# Neural-network predictions for real and hypothetical materials

ML-r²SCAN run on tetragonal Ho4CuRh (I422, #97) finished: ratio of bulk modulus to shear modulus = 3.44
ML-r²SCAN run on monoclinic La8Co4Au (C2/m, #12) finished: ratio of bulk modulus to shear modulus = 3.50
ML-r²SCAN run on tetragonal ScC3 (I4/mmm, #139) finished: ratio of bulk modulus to shear modulus = 1.93
ML-r²SCAN+rVV10 run on trigonal strontium bromide (P-3m1, #164) finished: ratio of bulk modulus to shear modulus = 2.30
ML-r²SCAN run on orthorhombic Y2Se2S (Immm, #71) finished: ratio of bulk modulus to shear modulus = 1.78
ML-r²SCAN run on La3C2N6 (I4/mmm) finished: ratio of bulk modulus to shear modulus = 2.71
ML-r²SCAN run on orthorhombic Y5GaRh6 (Immm, #71) finished: ratio of bulk modulus to shear modulus = 3.26
ML-r²SCAN+rVV10 run on orthorhombic Ga4S3 (Pnnm, #58) finished: ratio of bulk modulus to shear modulus = 1.51
ML-r²SCAN run on tetragonal Pr7Hf4Ge14C3 (I-4m2, #119) finished: ratio of bulk modulus to shear modulus = 1.55
ML-r²SCAN run on orthorhombic Ti2HfSi6 (C222, #21) finished: ratio of bulk modulus to shear modulus = 1.168
ML-r²SCAN run on tetragonal Mn14Ga7Fe36Au2 (P4/mmm, #123) finished: ratio of bulk modulus to shear modulus = 2.30
ML-r²SCAN run on orthorhombic CoNi2Zn (Pmmm, #47) finished: ratio of bulk modulus to shear modulus = 2.41
ML-r²SCAN run on tetragonal Y12Al9Ag30Te4Pt2 (P4/mmm, #123) finished: ratio of bulk modulus to shear modulus = 2.62
ML-r²SCAN run on tetragonal Ta2V4CuAg2Pt3 (P4/mmm, #123) finished: ratio of bulk modulus to shear modulus = 2.42
ML-r²SCAN run on tetragonal La2Pd3CuAl4 (P-4m2, #115) finished: ratio of bulk modulus to shear modulus = 5.72
ML-r²SCAN run on rhombohedral La3Y3Zr18In3Ru2 (R3m, #160) finished: ratio of bulk modulus to shear modulus = 2.31
ML-r²SCAN run on rhombohedral La4Si3Pd (R-3m, #166) finished: ratio of bulk modulus to shear modulus = 2.29
ML-r²SCAN run on tetragonal VBGe2As2 (P4mm, #99) finished: ratio of bulk modulus to shear modulus = 1.262
ML-r²SCAN run on orthorhombic CaZrN2 (Pna21, #33) finished: ratio of bulk modulus to shear modulus = 3.08
ML-r²SCAN run on SrCa2YSe4 (P2/m) finished: ratio of bulk modulus to shear modulus = 1.52
ML-r²SCAN run on monoclinic ScVCoB6 (P2/m, #10) finished: ratio of bulk modulus to shear modulus = 1.181
ML-r²SCAN run on rhombohedral RaDy6Nb6Si4Ge3 (R3m, #160) finished: ratio of bulk modulus to shear modulus = 1.76
ML-r²SCAN run on orthorhombic CoSbO3 (Pnma, #62) finished: ratio of bulk modulus to shear modulus = 1.97
ML-r²SCAN run on tetragonal ScMg4Sb (P4/mmm, #123) finished: ratio of bulk modulus to shear modulus = 2.19